Approximate values from a learned model for known or invented materials.

[an ML model of a learned potential] melt-quenched amorphous Si–Y–Al–O (22.7 at.% Si, 10.3 at.% Y, 2.5 at.% Al and 64.5 at.% O): mass density ρm = 3.13 g/cm^3
[an ML model of a learned potential] melt-quenched amorphous Ta–Si–O–N (20 at.% Ta, 12.3 at.% Si, 54.2 at.% O and 13.5 at.% N): mass density ρm = 5.48 g/cm^3
[an ML model of a learned potential] melt-quenched amorphous Mg–Al–Ti–Si–O (23.5 at.% Mg, 9.4 at.% Al, 5.6 at.% Ti, 4.3 at.% Si and 57.3 at.% O): mass density ρm = 3.06 g/cm^3
[an ML model of a learned potential] amorphous Se71Sr25Ta4 oxide: mass density ρm = 4.00 g/cm^3